Estimates, from a fitted model

# ML-estimated linear thermal expansion coefficient [10⁻⁶/K]
Na3La2As3F24 is 17.4
TbO(NO3) is 14.7
NaPb2O4 is 19.0
Ba3Tb2Al4O12 is 8.6
Nd2BaSi2 is 10.9
La3TiO2 is 10.5
CuGa(SiO3)2 is 5.8
BaRhSi5 is 10.4
V6Cu5 is 11.0
Ca4MgP6SO19 is 10.6
H2ZnC2O6 is 18.7
Na0.99Fe0.1Ni0.9O2 is 12.8
Zr2Co0.95Bi0.05 is 11.2
RbTi2O4 is 14.6
In6Ag is 25.9
Sr2OsH6 is 16.0
TeBr4 is 36.0
LuSbO3 is 9.7
Sc2ZnO4 is 8.0
V0.3Br0.7 is 24.2
Fe1.38Rh0.62 is 9.8
Dy0.9Pr0.1 is 10.4
Be0.97Cr0.03F2 is 17.4
Fe0.95Rh1.05 is 9.2